orthorhombic CsO₃P (Pbcm) by ML-hybrid DFT (HSE06) -> electronic permittivity 2.3
monoclinic F₂₄Ge₃Mn₄Si (C2/m) by ML-hybrid DFT (HSE06) -> electronic permittivity 2.1
triclinic Cr₅O₁₂Y (P1) by ML-hybrid DFT (HSE06) -> electronic permittivity 5.3
LaCuTe2 (P21/c) by ML-hybrid DFT (HSE06) -> electronic permittivity 11
Na3Sm4Ag9Sb8 (P-1) by ML-DFT (r2SCAN) -> electronic permittivity 18
tetragonal MgP₂Sn (I-42d) by ML-HSEsol -> electronic permittivity 7.9
orthorhombic Ge₇O₂₀Ti₃ (Cmmm) by ML-DFT (r2SCAN) -> electronic permittivity 4.9
triclinic MoNb₁₇O₃₆Ti₆ (P1) by ML-DFT (r2SCAN) -> electronic permittivity 10
orthorhombic Ca₅Sb₂Te₂ (Cmce) by ML-DFT (r2SCAN) -> electronic permittivity 8
monoclinic Ba₂CoO₅Y (P2₁/c) by ML-r2SCAN+U and HSE06 -> electronic permittivity 4.0
rhombohedral B (R-3m) by ML-DFT (r2SCAN) -> electronic permittivity 9
triclinic Li₂O₁₁P₂SnV₂ (P-1) by ML-DFT (r2SCAN) -> electronic permittivity by r2SCAN 3.8